BeCaClI8Na5 (Fmm2) was studied in ML-hybrid DFT (HSE06), where its predicted band gap equals 4.76 eV.

Sc6Se5S (C2/m) was studied in ML-DFT (r2SCAN), where its formation energy equals -1.88 eV/atom.

The (21-31) facet of Fe3NSc (R-3m) was studied in ML-DFT (r2SCAN), where its workfunction equals 3.96 eV.

Li_i in GeIn7IrO8 (F-43m) was studied in ML-r²SCAN with HSE06 band edges (remark: further charges may be stable), where its E(+/0) - E_VBM equals 1.44 eV.

the tetragonal Ta2Ni (101)/enargite Cu3AsS4 (010) interface was studied in ML-r²SCAN+rVV10 with HSE06 band edges (remark: this method failed a lab check), where its Ec − EF at the interface equals 0.47 eV.

melt-quenched amorphous aluminum hafnium oxide (Hf/(Al+Hf) = 0.41) was studied in ML-DFT (r2SCAN) (remark: a learned potential made the glass), where its ε(0) equals 13.0.

Within ML-r²SCAN+rVV10, the cubic LaH2 (110)/cubic InP (110) interface (remark: this method failed a lab check) is found to have a work of separation of 1.67 J/m^2.

melt-quenched amorphous tantalum germanium oxide (Ta0.85Ge0.15O2.425) was studied in ML-r²SCAN with HSE06's shift (remark: a learned potential made the glass; this method failed a lab check), where its predicted Eg (Tauc) equals 4.75 eV.

a-Sn0.6Ge0.4O2/1L MoSe2 was studied in ML-r²SCAN with hybrid band edges (remark: a learned potential made the glass; this method failed a lab check), where its CBO (Sn0.6Ge0.4O2 − MoSe2) equals -1.45 eV.

Within ML-DFT (r2SCAN), Ag2AuBa2 (Amm2) is found to have an electrical resistivity at 300 K of 36.4 μΩ-cm.

NiO6PbW2 (Cmc21) was studied in ML-hybrid DFT (HSE06), where its clamped-ion dielectric permittivity ε(∞) equals 6.96.

Within ML-DFT (r2SCAN), Ca4Ge3Pd4 (C2/c) is found to have a plasma energy ħω_p of 2.54 eV.

CuS2 (copper disulfide) (Pa-3) was studied in ML-rev-vdW-DF2, where its predicted band gap equals 0.00 eV.

AuBiSn (P-1) was studied in ML-hybrid DFT (HSE06), where its predicted band gap equals 0.00 eV.

Within ML-hybrid DFT (HSE06), SrPtSi (Pmmn) is found to have a predicted band gap of 0.00 eV.